Surrogate-model predictions

rhombohedral ZnSnO₃(112̄0) grown on cubic SiGe(110) by ML-r2SCAN+rVV10 -> ideal work of separation 2.59 J/m²
Fd-3m TiW(110) [bcc (110)] on Cmcm CaAg(001) by ML-r2SCAN+rVV10 -> ideal work of separation 2.22 J/m²
tetragonal HfSiS(001) grown on face-centered cubic Rh(110) by ML-r2SCAN+rVV10 -> ideal work of separation 2.11 J/m²
Co(0001)/PtCoO₂(112̄0) interface by ML-r2SCAN+rVV10 (remark: this method has passed no lab check, and failed one on pairs that react) -> ideal work of separation 3.13 J/m²
cubic Laves phase MgCu₂(100) grown on hexagonal SrPd₅(112̄1) by ML-r2SCAN+rVV10 -> ideal work of separation 3.41 J/m²
cubic PdCu₃(111) grown on α-V₃S(101) by ML-r2SCAN+rVV10 -> ideal work of separation 3.16 J/m²
tetragonal Y₂BiO₂(001) grown on full-Heusler Co₂FeAl(110) by ML-r2SCAN+rVV10 -> ideal work of separation 2.89 J/m²
Fd-3m SrPd2(110) on I-42d ZnGeAs2(110) by ML-r2SCAN+rVV10 (remark: this method failed a lab check: work of separation) -> ideal work of separation 1.82 J/m²